Estimates from a network trained on simulations for real and hypothetical materials.

Task: estimate the ML-HSE06 hybrid DFT result for ZrCsPS5 in P-1.
Answer: electronic permittivity 4.37

Task: estimate the ML-HSE06 hybrid DFT result for C9H9NO3S in P-1.
Answer: electronic permittivity 2.85